These calculated values have been blurred a little, so none is exact

approximate HSE06 run on alpha-quartz SiO2 (P3221), one Mg atom in place of a host Si atom as a nearest neighbour of one C atom in place of a host O atom (remark: the host may rearrange around Mg_Si(0)) finished: energy released by the reaction C_O(0) + Mg_Si(0) → C_O–Mg_Si(0) = 4.86 eV
approximate HSE06 run on wurtzite GaN, Mn on Ga's site next to Sc on Ga's site finished: transition level above valence band (0/-1) = 1.68 eV
approximate HSE06 run on 2H-AlN, one S atom in place of a host N atom paired with substitutional Be on the Al site at nearest-neighbour distance finished: stabilization energy of the pair in Be_Al(0) + S_N(+1) → Be_Al–S_N(+1) = 0.48 eV
approximate HSE06 run on diamond cubic Si, B-on-Si substitution paired with Al at a site normally held by Si at nearest-neighbour distance finished: binding energy for E_F pinned at mid-gap = -0.61 eV
approximate HSE06 run on β-Si3N4, complex of substitutional B on the Si sublattice and a Ti_Si substitution finished: binding energy, neutral complex from neutral partners = 0.67 eV
approximate HSE06 run on α-Al2O3, Si_int, q = +4 (remark: r2SCAN's barrier changed by +0.51 eV from the smaller supercell to the larger, so it may not be converged in the cell's size) finished: migration barrier (in all three dimensions) = 3.44 eV
approximate r2SCAN run on In2O3, O-site S with an adjacent O vacancy with charge +2, bixbyite finished: activation energy for migration (in all three dimensions) = 2.74 eV
approximate HSE06 run on HfO2 (Pca21), 1NN complex of a single Sr atom replacing Hf with Zr substituting for Hf (remark: the host may rearrange around Sr_Hf–Zr_Hf(+1)) finished: ε(+1/0) − E_V = 0.75 eV
approximate HSE06 run on germanium, bismuth on the germanium site next to interstitial fluorine finished: pair binding energy for a Fermi level at the conduction band's bottom = 0.29 eV
approximate HSE06 run on rhombohedral LaAlO3, F_O-Sr_La complex finished: pair binding energy at total charge +1 = -0.01 eV
approximate HSE06 run on HfZrO4 (Pc), strontium replacing a hafnium atom beside substitutional fluorine on the oxygen sublattice, an ordered alloy finished: pair binding energy at total charge -1 = 0.78 eV
approximate r2SCAN run on ZrO2 (P21/c), interstitial cobalt diffusion, monoclinic, charge +3, unpaired electrons: 2 (remark: If the spin changes on the way, to 4 unpaired electrons, the barrier in r2SCAN could be as low as 2.93 eV) finished: rate-limiting migration barrier (within the (1 0 0) plane) = 3.41 eV
approximate HSE06 run on bulk hexagonal BN, Be_B-Si_B complex (remark: Be_B–Si_B(-2) may not be converged) finished: binding energy for E_F pinned at the conduction band's bottom = 0.23 eV
approximate HSE06 run on zinc-blende SiGe (F-43m), substitutional B on the Si sublattice next to a Si vacancy, an ordered alloy (remark: B_Si–v_Si can rearrange into a lower defect; B_Si(-1) can rearrange into a lower defect) finished: binding energy (positive if they attract) (between neutral defects) = 0.69 eV
approximate HSE06 run on InGaZnO4 (P2/m), substitutional Al on the Ga site and the O vacancy side by side, an ordered alloy finished: fixed-charge binding energy for Al_Ga(0) + v_O(+2) → Al_Ga–v_O(+2) = 0.3 eV
approximate HSE06 run on rutile SnO2, Ga in place of one Sn atom finished: energy of the +1/0 transition above the valence band top = 0.75 eV
approximate HSE06 run on zinc-blende GaAs, complex of S in place of one As atom and Sn in place of one Ga atom finished: transition level above valence band (+2/0) = 0.4 eV
approximate HSE06 run on bulk 2H-WSe2, P substituting for Se directly beside a single Se vacancy (remark: P_Se–v_Se(-2) has its parts in two layers) finished: binding energy (Fermi level at the conduction band's bottom) = 0.12 eV
approximate HSE06 run on ZnTe, Br_int carrying total charge +1, zinc-blende (remark: The final single points moved r2SCAN's barrier by -0.15 eV, so it depends on the k-points, or on which electronic state a run finds) finished: migration enthalpy (in all three dimensions) = 0.69 eV
approximate HSE06 run on 4H-SiC, P replacing a Si atom next to an extra, interstitial N atom finished: energy of the +1/0 transition below the conduction band bottom = 1.35 eV
approximate HSE06 run on HfSiO4 (I41/amd), Ti substituting for Hf and the B-on-Si substitution side by side finished: complex binding energy, B_Si(0) + Ti_Hf(0) → B_Si–Ti_Hf(0) = 0.04 eV
approximate r2SCAN run on AlAs, Li on interstitial sites [+1], zinc-blende finished: rate-limiting migration barrier (in all three dimensions) = 0.52 eV
approximate HSE06 run on In0.5Ga0.5As, with In and Ga in alternate (001) planes (the real alloy is mostly random), Si substituting for In paired with a vacant In site finished: energy of the 0/-1 transition above the valence band top = 0.12 eV
approximate r2SCAN run on rock-salt ZrN, substitutional Cr on the Zr sublattice diffusing with a Zr vacancy (remark: The lowest form has the vacancy as far from the guest as the definition allows, so they may repel, and be kept together only by the definition) finished: rate-limiting migration barrier (in all three dimensions) = 3.52 eV